* a-Ga₁₉Ge₁₆As₂₈Te₂₅Se₁₂ (at.%): ML-HSE (remark: a learned potential made the glass) predicted electronic band gap ignoring tail states 1.65 eV
* BL WFeCl₅: ML-r2SCAN+rVV10 (remark: this method failed a lab check) work of separation 0.214 J/m2
* a-(B₂O₃)₀.₅₄₅(MgO)₀.₁₉₈(Al₂O₃)₀.₁₀₇(ZrO₂)₀.₁₄₉: ML-r2SCAN with HSE06's shift (remark: a learned potential made the glass; this method failed a lab check) predicted optical gap E_opt from Tauc extrapolation 6.06 eV
* WP₄O₁₂ [C2/c], neutral vacant tungsten site, W-rich: ML-r²SCAN formation energy 8.62 eV